Neither calculated nor measured, every value below is a machine-learned model's estimate of what the named method would find. Some random noise has been added.

If estimated DFT-r2SCAN is used for interstitial Ta at the buried interface of Pt₃In-covered silicon(110) (remark: an idealized interface), the resulting segregation energy (energy change on moving the dopant from inside the semiconductor to its most stable interface site) is -2.98 eV.
Modelling the H_i defect at the interface of silicon(110) with an overlayer of copper (remark: an idealized interface) with estimated DFT-r2SCAN, one finds that the interfacial segregation energy (energy at the preferred interface site, taking the semiconductor interior as zero) is -1.0 eV.
With the estimated DFT-r2SCAN functional, the interfacial segregation energy for substitutional Ga at the silicon(001) face beneath a layer of IrSn (relaxed from COD 1522618) (remark: an idealized interface) works out to -1.1 eV.
Estimated DFT-r2SCAN puts the interfacial segregation energy for a single P atom replacing Si at the rhenium/silicon(001) interface (remark: an idealized interface) at -0.6 eV.
Density functional theory with estimated DFT-r2SCAN puts the interfacial segregation energy for As substituting for Si where Nb₃Rh meets silicon(110) (remark: an idealized interface) at -0.8 eV.
System: interstitial Zr at the buried interface of PdSn₄-covered silicon(110) (remark: an idealized interface); functional: estimated DFT-r2SCAN; bulk-to-interface transfer energy (dopant energy at the best interface site minus that in the semiconductor): -2.6 eV.
